Estimated by a model fitted to DFT

Calculations on Fm-3m TaN(100) on P4132 Nb3Al2C(100) with ML-predicted r2SCAN+rVV10 yield a work of separation of 3.92 J/m².

Calculations on a film of Ir(111) on PtSn2(111) with ML-predicted r2SCAN+rVV10 yield a work of separation of 2.66 J/m².

Calculations on a film of BaMoO3(110) on Ba3MgNb2O9(11-20) with ML-predicted r2SCAN+rVV10 (remark: this method failed a lab check: work of separation) yield a work of separation of 2.02 J/m².

With ML-predicted r2SCAN+rVV10, we obtain for Y(0001) in contact with ZrSi(210) (remark: this method has passed no lab check, and failed one on pairs that react) a work of separation of 2.5 J/m².